Estimates, from a fitted model

For each compound: ML-estimated heat of formation [eV/atom]; ML-estimated thermal conductivity [W m⁻¹ K⁻¹]; ML-estimated bulk modulus K [GPa]; ML-estimated atomic volume [Å³]; ML-estimated Debye temperature [kelvin]
NaH3Cl4 | -1.06 1.48 11.1 20.2 220
Hf2Sn8RuPt2 | -0.52 8.9 113 21.0 238
B4.222C0.7N0.3 | -0.21 52 210 7.50 1344
CoS3Sc | -1.31 3.53 75 17.88 375
Mn2ZnN | -0.34 13.2 118 11.79 434
CuTe3 | -0.05 6.6 37.3 27.5 188
SnCl | -0.78 4.79 21.9 29.1 164
Tl2S3 | -0.24 0.74 23.9 25.8 142
CuPO | -0.92 3.51 70 14.07 341
Mn7CO12 | -1.96 3.23 142 10.34 478
ZnF3 (R-3) | -2.07 4.34 32.1 12.12 343
V0.9215Ni0.0485Sb2 | -0.17 3.28 87 20.4 256
HfCu4.57Ag0.43 (F-43m) | -0.13 20.6 150 13.50 314
B3Pt2 | -0.07 31.2 267 10.11 347
Cs2NaCeBr6 | -2.16 0.58 16.5 37.7 140
SrRh6 (Fddd) | -0.06 35.9 170 16.59 356
RhSi3 | -0.15 17.3 135 14.54 436
CoI3 | -0.26 1.08 14.0 33.9 122
EuVIn2NiO8 | -2.32 2.86 150 12.37 406
Ag3PSe3 | -0.15 0.313 30.0 22.8 132
TiMnF6 | -3.35 2.20 15.3 14.27 335
Al0.93Ga1.07Se3 | -0.98 1.38 42.0 24.7 249
Tb3Sb2 | -1.19 4.89 70 27.6 220
K6Pd2Se5 | -1.08 1.28 21.3 30.4 181
Ba2TmTi2AgSe8 | -1.59 0.50 44.4 26.1 206
EuBr3 | -2.03 1.14 23.8 30.1 149
Al2NiS4 | -1.13 4.49 52 18.37 346
NaSr2Gd3O7 | -3.34 1.29 106 15.06 379
In2C3O6 | -1.34 3.02 37.6 13.76 264
Cu2FeBaSe4 | -0.83 1.29 43.6 23.6 214
Mn4Ru11 | -0.04 35.2 250 13.40 473
KAsAg2 | -0.23 0.91 32.5 25.3 169